Compound; Symmetry; System; Theory; Remark; Result
ordered W0.25Mo0.75; Fm-3m; (111) face; ML-r2SCAN; -; γ_surf 3.41 J m⁻²
P-3m1 CaZn2As2(0001) with a R-3m PdCoO2(0001) overlayer, lattice match 3; -; -; ML-r2SCAN+rVV10 with HSE06 band edges; this method failed a lab check; n-type Schottky barrier height 0.60 eV
Ra4B2ON4; Cmce; -; ML-r2SCAN; -; high-frequency relative permittivity 4.25
Cu4AgAu3; I4/mmm; -; ML-r2SCAN; -; bulk modulus B 149 GPa
ZrTeSe4 bilayer; -; -; ML-r2SCAN+rVV10; this method failed a lab check; reversible work of separation per unit interface area 0.274 J m⁻²
Cs5Ga8Cu5Au2; P3m1; -; ML-r2SCAN+rVV10; -; estimated electronic band gap 0.00 eV
Ho2SnS; I41/amd; (101) face; ML-r2SCAN; -; γ_surf 0.90 J m⁻²
TaIrSn; F-43m; -; ML-r2SCAN; without LO-TO splitting; top zone-centre optical mode 196 1/cm
ML palladium disulfide on a zirconium nitride (100) electrode; -; -; ML-r2SCAN+rVV10; -; unrelaxed work of adhesion 2.77 J m⁻²
Sr2PdF6; Cmce; (110) face, from the bulk band edges; ML-r2SCAN; -; IP 5.86 eV
Cu host with Fe solute at T = 600 K; -; -; ML-r2SCAN; -; free energy change per solute atom on segregation from the bulk to grain boundaries -0.15 eV
amorphous La71Nb23Hf6 oxide; -; -; ML-r2SCAN; a learned potential made the glass; total dielectric constant (electronic + ionic) 24.8
Ce6ON5; P-62m; -; ML-r2SCAN; -; electrical resistivity at 300 K 57 μΩ cm
AuVS4; C2/c; neutral vacant S site, in the sulfur-rich limit; ML-r2SCAN; -; energy of formation 1.07 eV
LaInO4; Cmmm; -; ML-GW (G0W0 from HSE06); -; estimated electronic band gap 4.19 eV
ML zirconium disulfide on a bismuth(01-12) electrode; -; -; ML-r2SCAN+rVV10; -; unrelaxed work of adhesion 0.38 J m⁻²
ML α-In2Se3 (octahedral indium down) on a gallium(010) electrode; -; -; ML-r2SCAN+rVV10 with HSE06 band edges; this method failed a lab check; n-type Schottky barrier height -0.27 eV
film of nickel(001) on Ca-terminated calcium titanate (010); -; -; ML-r2SCAN+rVV10 with HSE06 band edges; -; n-type Schottky barrier height 0.99 eV
VMn2As4; C2/m; -; ML-r2SCAN; without LO-TO splitting; top zone-centre optical mode 279 1/cm
a-La25.6Ga14.4O60; -; -; ML-r2SCAN+rVV10; a learned potential made the glass; density ρ 5.90 g/cm^3
TiMo3Co4; Pmm2; -; ML-r2SCAN; -; shear modulus of elasticity 89 GPa
nickel-tungsten-boron metallic glass (56 at.% Ni, 18 at.% W and 26 at.% B); -; -; ML-r2SCAN; a learned potential made the glass; density ρ 11.15 g/cm^3
Tl2Sb2O(AsO4)2; P21/c; -; ML-r2SCAN; -; Tr(κ_L)/3 of the isotopically pure material at 300 K (BTE, r2SCAN functional) 0.59 W m-1 K-1
CuInHfSe2S; Cmcm; (021) surface; ML-r2SCAN; -; IP 4.94 eV